1. ordered Ba<sub>0.5</sub>Sr<sub>0.5</sub>Zn<sub>2</sub>V<sub>2</sub>O<sub>8</sub> [No. 122]: ML-r²SCAN+U largest local spin moment inside an integration sphere 0.92 Bohr magnetons
2. CuMnP<sub>2</sub>O<sub>7</sub> [No. 1]: ML-r²SCAN+U largest local spin moment inside an integration sphere 4.17 Bohr magnetons
3. Al<sub>13</sub>ZnCrSb<sub>2</sub>Pd<sub>2</sub> [No. 71]: ML-DFT (r2SCAN) largest local spin moment inside an integration sphere 2.12 Bohr magnetons
4. Mn<sub>3</sub>Co<sub>4</sub>As [No. 139]: ML-DFT (r2SCAN) largest local spin moment inside an integration sphere 3.27 Bohr magnetons
5. YIn<sub>4</sub>MoPd<sub>5</sub> [No. 10]: ML-DFT (r2SCAN) largest local spin moment inside an integration sphere 1.27 Bohr magnetons
6. Y<sub>4</sub>BIr<sub>2</sub> [No. 166]: ML-DFT (r2SCAN) largest local spin moment inside an integration sphere 0.21 Bohr magnetons
7. Yb2CrZn [Pm]: ML-DFT (r2SCAN) largest local spin moment inside an integration sphere 3.47 Bohr magnetons
8. V<sub>3</sub>Zn<sub>2</sub>FeIrRu<sub>4</sub> [No. 38]: ML-DFT (r2SCAN) largest local spin moment inside an integration sphere 2.55 Bohr magnetons
9. Sc<sub>3</sub>Mo<sub>2</sub>Si<sub>3</sub> [No. 193]: ML-DFT (r2SCAN) largest local spin moment inside an integration sphere 0.28 Bohr magnetons
10. La<sub>2</sub>CoYC [No. 123]: ML-DFT (r2SCAN) largest local spin moment inside an integration sphere 1.10 Bohr magnetons
11. Cu<sub>2</sub>TeCaS<sub>4</sub> [No. 111]: ML-DFT (r2SCAN) largest local spin moment inside an integration sphere 0.38 Bohr magnetons
12. FeSeF<sub>7</sub> [No. 4]: ML-r²SCAN+U largest local spin moment inside an integration sphere 4.05 Bohr magnetons